# Predictions of a model fitted to DFT for real and hypothetical materials

monoclinic ordered InAs0.8P0.2 (C2), at T = 300 K by ML-r2SCAN+rVV10 -> lattice thermal conductivity without isotope scattering 23 W/m-K
monoclinic titanium hafnium carbide (TiHf5C6) (C2/m), neutral carbon vacancy defect (VC), μ_C at the C-rich limit by ML-r²SCAN -> E_f 1.1 eV
NaSbO3/KTaxNb1−xO3 (x = 0.75) heterostructure grown on LaAl0.75Sc0.25O3(001) by an ML model of a dielectric-dependent hybrid + SOC (remark: this method failed a lab check) -> electron barrier from NaSbO3 into KTa0.75Nb0.25O3 0.6 eV
triclinic K3PuSi2O7 (P-1) by ML-r2SCAN+U (remark: without LO-TO splitting) -> ω_max(Γ) 1015 cm⁻¹
monoclinic Bi (C2/m), dilute Ga dopant by ML-r2SCAN+rVV10 -> solution enthalpy referenced to the pure solute element 0.4 eV
Na3AgF7 (Cm), neutral Na vacancy, Na-rich by ML-r²SCAN -> E_f 5.9 eV
VN2H2 (R3m) by ML-r2SCAN+rVV10 -> predicted E_gap 0.1 eV
trigonal thorium zinc oxide (Th3ZnO) (P-3m1) by ML-r²SCAN -> free-carrier plasma frequency 3.8 eV
orthorhombic SiSe2(100) slab (Fdd2), from the bulk band edges by ML-HSE -> IP 6.9 eV
largely disordered LaSr/amorphous Al2O3 gate stack, with 4.5 interfacial O atoms per nm² by ML-r²SCAN (remark: a learned potential made the glass) -> unrelaxed work of separation 3.1 J/m2
orthorhombic intermetallic CuMo3Ir16(010) slab (Amm2) by ML-r²SCAN -> vacuum work function 5.1 eV
RuAl(110)/olivine-type Mg2SiO4(100) by ML-r2SCAN+rVV10 with HSE06 band edges -> electron Schottky barrier 3.3 eV
Sb2SSe2 (R3m), N on Se's site by ML-HSE (remark: further charges may be stable) -> trap level Et − Ev (-/0) 0.0 eV
monoclinic potassium indium sulfide (KInS2) (C2/c), (001) face by ML-r²SCAN -> IP 5.6 eV
a-In0.55Al0.3Zn0.09W0.06O1.545 by ML-r2SCAN+rVV10 (remark: a learned potential made the glass) -> Young's modulus 110 GPa
Si0.5Ge0.5/Si0.5625Ge0.4375 on Ge(001) by ML-HSE06 + SOC (remark: this method failed a lab check) -> hole barrier from Si0.5Ge0.5 into Si0.5625Ge0.4375 0.0 eV
monoclinic copper bismuth oxide (CuBiO3) (C2/m), (110) face by ML-r²SCAN -> IP 5.4 eV
monoclinic CuInSeS (Cc), bromine replacing selenium (BrSe), growth conditions giving the lowest defect formation energy by ML-r2SCAN with HSE06 band edges (remark: further charges may be stable) -> energy of defect formation with the Fermi level at the gap centre 0.4 eV
ScRh3(100) (Pm-3m) on GeTe(111) (Fm-3m) by ML-r2SCAN+rVV10 with HSE06 band edges (remark: this method failed a lab check) -> electron Schottky barrier 0.2 eV
orthorhombic Na7LaSeO7 (Pnma), at T = 300 K by ML-r²SCAN -> lattice thermal conductivity without isotope scattering 1.7 W/m-K
MnPS3 bilayer by ML-r2SCAN+rVV10 (remark: this method failed a lab check) -> interfacial work of separation 0.25 J/m2
a-Zr0.52Si0.48O2 by ML-r²SCAN (remark: a learned potential made the glass) -> εs 11
tetragonal intermetallic MoGa12Zn3 (P4/mmm) by ML-r²SCAN -> shear modulus G 20 GPa
monoclinic zirconium silver silicide (ZrAg3Si) (P21/m) by ML-r²SCAN -> predicted E_gap 0.0 eV